Rough figures, taken from calculations and perturbed at random.

The trap level Et − Ev (-2/-1) for P on Si's site next to Si on N's site in beta-Si3N4 (P63/m) (remark: P_Si–Si_N(-1) can rearrange into a lower defect; P_Si–Si_N(-2) can rearrange into a lower defect; P_Si–Si_N can rearrange into a lower defect), according to approximate hybrid DFT (HSE06), is about 4.6 eV.
Turning to Si on Y's site next to interstitial H in cubic Y2O3 (Ia-3), the approximate hybrid DFT (HSE06) trap level Et − Ev (0/+2) amounts to 3.00 eV.
If approximate hybrid DFT (HSE06) is used for B on Al's site next to Zr on Al's site in wurtzite AlN (P63mc), the resulting trap level Et − Ev (0/+1) is 4.39 eV.
In the case of N-site C in h-boron nitride (P63/mmc), the acceptor ionization energy (-1/0) from approximate hybrid DFT (HSE06) is 2.35 eV.
This section concerns Hf on Al's site next to Ti on Al's site in wurtzite AlN (P63mc) (remark: at or just beyond a band edge in HSE06), whose trap level Et − Ev (-2/-1) in approximate hybrid DFT (HSE06) is 5.9 eV.
For a defect pair of Y-site Zr and Y-site Si in bixbyite yttria, the trap level Et − Ev (-2/-1) expected from approximate hybrid DFT (HSE06) is 5.5 eV.
Turning to a defect pair of Al-site Mg and Al-site Be in w-aluminum nitride, the approximate hybrid DFT (HSE06) trap level Et − Ev (0/+1) amounts to 0.11 eV.
Using approximate DFT (r2SCAN), we find that the trap level Et − Ev (-4/-2) for a defect pair of Si-site P and N-site O in β-silicon nitride (P63/m) (remark: some electrons of O_N–P_Si(-4) may be the host's own; O_N–P_Si(-4) may not be converged) is about 4.64 eV.
With approximate PBE0, the trap level Et − Ev (-2/0) for a defect pair of N at an interstitial site and H at an interstitial site in monoclinic hafnia (P21/c) (remark: H_i–N_i(-2) can rearrange into a lower defect; the host may rearrange around H_i–N_i(-2); H_i–N_i can rearrange into a lower defect) is 3.1 eV.
For a defect pair of the N self-interstitial and N-site S in wurtzite aluminum nitride (P63mc) (remark: the host may rearrange around S_N–N_i(+2)), the trap level Et − Ev (+1/+2) at the approximate PBE0 level of theory is about 1.8 eV.
If approximate hybrid DFT (HSE06) is used for a defect pair of Mo-site Ta and S-site P in 2H-molybdenum disulphide, the resulting acceptor ionization energy (-1/0) is 0.02 eV.
Within the approximate DFT (r2SCAN) approximation, the trap level Et − Ev (-3/-2) for Zn on Ga's site next to a vacancy of Ga in zinc-blende GaSb (F-43m) takes the value about 0.19 eV.
Our approximate PBE0 estimate of the trap level Et − Ev (0/+2) for a defect pair of F at an interstitial site and O-site C in monoclinic zirconium dioxide (P21/c) (remark: C_O–F_i(+2) can rearrange into a lower defect; C_O–F_i(0) can rearrange into a lower defect; the host may rearrange around C_O–F_i(0); C_O–F_i can rearrange into a lower defect) is about 3.6 eV.
For a defect pair of Al-site Sc and Al-site Li in wurtzite aluminum nitride (P63mc), we find the approximate hybrid DFT (HSE06) trap level Et − Ev (0/+1) to be 0.5 eV.
Property: acceptor ionization energy (-1/0); system: a defect pair of an O vacancy and Al-site Hf in α-aluminum oxide (R-3c); approximate PBE0 value: about 6.72 eV.
